Na3TlF6 (P21/c, #14)
functional: ML-r2SCAN meta-GGA
energy difference between the first and second conduction bands: 0.51 eV

Ag6SeSF2 (P1, #1)
functional: ML-r2SCAN meta-GGA
energy difference between the first and second conduction bands: 1.68 eV

Tl2O2H2SeCl4 (Cmc21, #36)
functional: ML-r2SCAN meta-GGA
energy difference between the first and second conduction bands: 0.07 eV

K2CdF4 (I4/mmm, #139)
functional: ML-r2SCAN meta-GGA
energy difference between the first and second conduction bands: 3.08 eV

Sr4Nb2O9 (P63/m, #176)
functional: ML-r2SCAN meta-GGA
energy difference between the first and second conduction bands: 0.02 eV

LiPaCTe (R-3m, #166)
functional: ML-r2SCAN meta-GGA
energy difference between the first and second conduction bands: 0.43 eV

AlPOS3 (P1, #1)
functional: ML-r2SCAN meta-GGA
energy difference between the first and second conduction bands: 0.72 eV

BaYNaSe3 (Cmcm, #63)
functional: ML-r²SCAN+rVV10
energy difference between the first and second conduction bands: 0.44 eV

Ba3LaIrO6 (R-3c)
functional: ML-r2SCAN meta-GGA
energy difference between the first and second conduction bands: 0.01 eV

Sr(H2SO4)2(HSO4)2 (P-1, #2)
functional: ML-r²SCAN+rVV10
energy difference between the first and second conduction bands: 1.31 eV

Ba5N2Se2 (C2/m, #12)
functional: ML-r²SCAN+rVV10
energy difference between the first and second conduction bands: 0.70 eV

RaScB2Sb2BrO8 (R32, #155)
functional: ML-r2SCAN meta-GGA
energy difference between the first and second conduction bands: 0.72 eV

TiH6GeI3N3 (P21/c, #14)
functional: ML-r²SCAN+rVV10
energy difference between the first and second conduction bands: 0.00 eV

Cs3YF6 (Fm-3m, #225)
functional: ML-r2SCAN meta-GGA
energy difference between the first and second conduction bands: 1.10 eV

C3H10CaCl2Se2S (Pna21, #33)
functional: ML-r²SCAN+rVV10
energy difference between the first and second conduction bands: 0.00 eV

H20C21Cl4O4 (R3m, #160)
functional: ML-r²SCAN+rVV10
energy difference between the first and second conduction bands: 0.03 eV

K2SiS3 (P-1, #2)
functional: ML-r²SCAN+rVV10
energy difference between the first and second conduction bands: 0.49 eV

C9H21Cl2N3OPt (P-1, #2)
functional: ML-r²SCAN+rVV10
energy difference between the first and second conduction bands: 0.15 eV

BeGe2O5 (Pnnm, #58)
functional: ML-r2SCAN meta-GGA
energy difference between the first and second conduction bands: 1.66 eV

C14H12CdN4O5Se2 (C2/c, #15)
functional: ML-r²SCAN+rVV10
energy difference between the first and second conduction bands: 0.01 eV

HoBi2O4F (P4/mmm, #123)
functional: ML-r2SCAN meta-GGA
energy difference between the first and second conduction bands: 2.61 eV

Ac2ThPbF14 (Pm)
functional: ML-r²SCAN+rVV10
energy difference between the first and second conduction bands: 1.45 eV

C17H8Br2O3 (C2/c)
functional: ML-r²SCAN+rVV10
energy difference between the first and second conduction bands: 0.00 eV

BaZnCl4 (Pnna)
functional: ML-r²SCAN+rVV10
energy difference between the first and second conduction bands: 0.40 eV

BiF4 (P21/c, #14)
functional: ML-r²SCAN+rVV10
energy difference between the first and second conduction bands: 0.03 eV

Ge2H4N8O6 (P-1, #2)
functional: ML-r²SCAN+rVV10
energy difference between the first and second conduction bands: 0.13 eV

Nb2Ir2GaSb (I-42d)
functional: ML-r2SCAN meta-GGA
energy difference between the first and second conduction bands: 0.11 eV

CuCF4 (P21/c, #14)
functional: ML-r2SCAN meta-GGA
energy difference between the first and second conduction bands: 0.04 eV

C6H9N3S (P-1, #2)
functional: ML-r2SCAN meta-GGA
energy difference between the first and second conduction bands: 0.08 eV

K2RbCd3Br9 (R32, #155)
functional: ML-r²SCAN+rVV10
energy difference between the first and second conduction bands: 1.41 eV

CsAsS6 (P21/c, #14)
functional: ML-r²SCAN+rVV10
energy difference between the first and second conduction bands: 0.01 eV

Hg7Ge5F18 (P321)
functional: ML-r2SCAN meta-GGA
energy difference between the first and second conduction bands: 0.81 eV